Estimated by a model fitted to DFT

the orthorhombic TiGe₂ (010)/tetragonal Ta₂Ni (110) interface was studied in estimated r2SCAN+rVV10, where its ideal work of separation (W_sep) equals 4.4 J m⁻².
Within estimated r2SCAN+rVV10, the antifluorite Ir₂P (100)/cubic Sc₃InN (100) interface is found to have an ideal work of separation (W_sep) of 4.7 J m⁻².
the Mn5Si3-type Ti₅Si₃ (0001)/trigonal CaI₂ (0001) interface was studied in estimated r2SCAN+rVV10 (remark: this method failed a lab check: work of separation), where its ideal work of separation (W_sep) equals 0.5 J m⁻².
Within estimated r2SCAN+rVV10, Pt (001)/TaSi₂ (0001) (C40 structure) (remark: this method has passed no lab check, and failed one on pairs that react) is found to have a separation work of 5.2 J m⁻².
Within estimated r2SCAN+rVV10, Fd-3m LaRh2(111) on Fm-3m LaH2(111) is found to have an ideal work of separation (W_sep) of 1.8 J m⁻².
Within estimated r2SCAN+rVV10, the monoclinic ScAl₃N₄ (010) [wurtzite (11-20)]/monoclinic NiWO₄ (120) interface is found to have an ideal work of separation (W_sep) of 2.2 J m⁻².
the cubic CoSi₂ (110)/Cu3Au-type HfIr₃ (111) interface was studied in estimated r2SCAN+rVV10, where its ideal work of separation (W_sep) equals 4.6 J m⁻².
the cubic Co₂MnSi (110)/orthorhombic Ca₃SiO (100) interface was studied in estimated r2SCAN+rVV10 (remark: this method failed a lab check: work of separation), where its ideal work of separation (W_sep) equals 1.6 J m⁻².
Within estimated r2SCAN+rVV10, the rhombohedral Pt₃Te₄ (0001)/body-centered cubic V (100) interface is found to have an ideal work of separation (W_sep) of 2.2 J m⁻².
the MAX-phase V₂GaC (0001)/rhombohedral RbLuS₂ (0001) interface was studied in estimated r2SCAN+rVV10 (remark: this method failed a lab check: work of separation), where its ideal work of separation (W_sep) equals 0.4 J m⁻².
the hexagonal VP (101̄0)/orthorhombic AlInN₂ (010) [wurtzite (10-10)] interface was studied in estimated r2SCAN+rVV10 (remark: this method failed a lab check: work of separation), where its ideal work of separation (W_sep) equals 1.8 J m⁻².
Within estimated r2SCAN+rVV10, the orthorhombic perovskite BaPbO₃ (001)/orthorhombic ScAlO₃ (100) interface is found to have an ideal work of separation (W_sep) of 1.6 J m⁻².
Fd-3m ZrW2(111) on Fm-3m PbTe(110) was studied in estimated r2SCAN+rVV10 (remark: this method failed a lab check: work of separation), where its ideal work of separation (W_sep) equals 2.2 J m⁻².
Within estimated r2SCAN+rVV10, the CrB-type TaB (111)/t-ZrO₂ (001) interface (remark: this method failed a lab check: work of separation) is found to have an ideal work of separation (W_sep) of 2.4 J m⁻².
Within estimated r2SCAN+rVV10, Ir (001)/Pd₂Si (112̄1) (Fe2P structure) (remark: this method has passed no lab check, and failed one on pairs that react) is found to have a separation work of 4.3 J m⁻².
the bcc Cr (100)/orthorhombic BaAg₂ (011) interface was studied in estimated r2SCAN+rVV10, where its ideal work of separation (W_sep) equals 1.5 J m⁻².